formula	symmetry	system	functional	result
CaBe2P2	Imm2, orthorhombic	-	ML-DFT (r2SCAN)	average lattice thermal conductivity κL at 300 K without isotope scattering (Boltzmann transport equation, r2SCAN) 12 W/mK
GdB2O4(OH)	R-3, rhombohedral	temperature: 300	ML-DFT (r2SCAN)	average lattice thermal conductivity κL at 300 K without isotope scattering (Boltzmann transport equation, r2SCAN) 4 W/mK
MnGa2TeO8	Cmmm, orthorhombic	temperature: 300 K	ML-r2SCAN+U	κ_lat without phonon-isotope scattering 23 W/mK
Cs3Bi2P3S12	P2_1/c, monoclinic	temperature: 300	ML-r2SCAN+rVV10	average lattice thermal conductivity κL at 300 K without isotope scattering (Boltzmann transport equation, r2SCAN) 0.3 W/mK
Cu2MgSiSe4	Pmn2_1, orthorhombic	-	ML-r2SCAN+rVV10	average lattice thermal conductivity κL at 300 K without isotope scattering (Boltzmann transport equation, r2SCAN) 4 W/mK
KLiPbSe2	C2/m, monoclinic	temperature: 300 K	ML-r2SCAN+rVV10	κ_lat without phonon-isotope scattering 1.0 W/mK
ZnCaSe2	I-42d, tetragonal	temperature: 300 K	ML-DFT (r2SCAN)	κ_lat without phonon-isotope scattering 1.9 W/mK
Ni2Se3O8	C2/c, monoclinic	temperature: 300 K	ML-r2SCAN+U	κ_lat without phonon-isotope scattering 3 W/mK
CsKCuPO4	P21/c	-	ML-DFT (r2SCAN)	average lattice thermal conductivity κL at 300 K without isotope scattering (Boltzmann transport equation, r2SCAN) 0.7 W/mK
La17Sn6WO36	P1, triclinic	temperature: 300	ML-r2SCAN+rVV10	average lattice thermal conductivity κL at 300 K without isotope scattering (Boltzmann transport equation, r2SCAN) 2.2 W/mK
PdSi23O48	C2, monoclinic	temperature: 300 K	ML-DFT (r2SCAN)	κ_lat without phonon-isotope scattering 2.4 W/mK
Mg3SiO5	R3m, rhombohedral	-	ML-DFT (r2SCAN)	average lattice thermal conductivity κL at 300 K without isotope scattering (Boltzmann transport equation, r2SCAN) 8 W/mK